Approximate values: calculated results with some random noise added.

Our approximate r2SCAN+rVV10 estimate of the work of separation for Pn-3m Ag2O(110) deposited on Cmcm InBr(110) is 1.1 J/m².
As for Cmcm ScSi(111) deposited on Fm-3m ThP(100), the work of separation with approximate r2SCAN+rVV10 comes out at about 1.9 J/m².
Based on approximate r2SCAN+rVV10, the work of separation for Bi(0001) on a HfC(001) substrate is estimated at 1.0 J/m².
Based on approximate r2SCAN+rVV10, the work of separation for Fm-3m Pt(100) deposited on P6_3/mcm Sc5Si3(10-10) is estimated at 5.14 J/m².
This section concerns Pbcn Rh2O3(010) deposited on Ia-3 Gd2O3(110), whose work of separation in approximate r2SCAN+rVV10 is about 1.5 J/m².
